{"compound": "Ti4VC5", "space_group": "I4/m, tetragonal", "method": "ML-r²SCAN", "remark": "without LO-TO splitting", "top optical phonon [cm-1]": 715}
{"compound": "CsMg4P3", "space_group": "P4/mmm", "method": "ML-r²SCAN", "predicted band gap [eV]": 1.74}
{"compound": "amorphous Al56Sr29B15 oxide", "method": "ML-r2SCAN+rVV10", "remark": "a learned potential made the glass", "formation energy [eV/atom]": -3.17}
{"compound": "Cs2K3Fe5F15", "space_group": "I4cm", "system": "at 300 K", "method": "ML-r²SCAN", "isotopically pure lattice thermal conductivity [W/(m K)]": 1.27}
{"compound": "CaAl2Te3S", "space_group": "R3m, rhombohedral", "system": "(11-20) facet, from the bulk band edges", "method": "ML-r²SCAN", "ionization energy [eV]": 5.41}
{"compound": "CdS0.25Se0.375Te0.375/CdSe0.75Te0.25, strained to CdSe0.75Te0.25 (001)", "method": "ML-HSE06 + SOC", "remark": "this method failed a lab check", "hole barrier from the first layer into the second [eV]": 0.05}
{"compound": "Se0.36Si0.31Sb0.18Ga0.15 glass", "method": "an ML model of a learned potential", "density [g/cm³]": 4.34}
{"compound": "NaY3H8PtBr3Cl8", "space_group": "P-1", "method": "ML-r2SCAN+rVV10", "mean electron mass [m_e]": 9.5}
{"compound": "non-crystalline Al0.88Si0.12O1.15N0.27", "method": "ML-r2SCAN+rVV10", "remark": "a learned potential made the glass", "Young's modulus [GPa]": 170}
{"compound": "TaNi15Ge4", "space_group": "P4/mmm, tetragonal", "method": "ML-r²SCAN", "predicted band gap [eV]": 0.00}
{"compound": "Si(110)–TiSb2 interface", "method": "ML-r2SCAN with HSE06 band edges", "remark": "this method failed a lab check", "electron barrier [eV]": 0.45}
{"compound": "Mg0.61Ge0.24Si0.15O1.39 glass", "method": "ML-r²SCAN", "remark": "a learned potential made the glass", "static dielectric constant": 9.0}
{"compound": "zinc sulfide", "space_group": "F-43m, cubic", "system": "palladium dopant on a zinc site (Pd_Zn), under the most favorable growth conditions for the defect", "method": "ML-r2SCAN with HSE06 band edges", "remark": "further charges may be stable", "formation energy with Fermi level in mid gap [eV]": 1.22}
{"compound": "Tm3Pd3Al8", "space_group": "Immm", "system": "(001) surface", "method": "an ML model of the study of adsorption in HSE06+D4 (starting from r2SCAN's structures)", "adsorption energy of COOH by HSE06+D4 [eV]": -2.49}
{"compound": "In2AsP(001)–NiP interface", "method": "ML-r²SCAN", "interface energy [J/m²]": 1.09}
{"compound": "bilayer ThTe2S", "method": "ML-r2SCAN+rVV10", "remark": "this method failed a lab check", "work of separation [J/m²]": 0.328}
{"compound": "Tl(0001) coating on B-terminated CuAl2-type Mo2B(001)", "method": "ML-r2SCAN+rVV10", "remark": "this method failed a lab check", "work of separation [J/m²]": 1.54}
{"compound": "indium monosulfide", "space_group": "P63/mmc, hexagonal", "method": "ML-r2SCAN+rVV10", "hole mass [m_e]": 0.44}
{"compound": "LiMgAlP2", "space_group": "F-43m", "system": "at 300 K", "method": "ML-r2SCAN+rVV10", "isotopically pure lattice thermal conductivity [W/(m K)]": 16.3}
{"compound": "In0.89Si0.06Zr0.05Ox glass", "method": "ML-r2SCAN with HSE06's shift", "remark": "a learned potential made the glass; this method failed a lab check", "predicted Tauc gap [eV]": 2.32}
{"compound": "Sc2Al9In3Ga6Sb20", "space_group": "Pmma", "method": "ML-r2SCAN+rVV10", "remark": "without LO-TO splitting", "top optical phonon [cm-1]": 339}
{"compound": "VSiSeS2", "space_group": "I41md", "system": "(110) surface", "method": "ML-r2SCAN+rVV10", "surface energy [J/m2]": 0.60}
{"compound": "Rb4RuCdPb2", "space_group": "C2/m, monoclinic", "system": "at T = 300 K", "method": "ML-r²SCAN", "isotopically pure lattice thermal conductivity [W/(m K)]": 0.42}
{"compound": "Al(111)/1L PdSe2", "method": "ML-r2SCAN+rVV10", "unrelaxed work of separation [J/m²]": 2.28}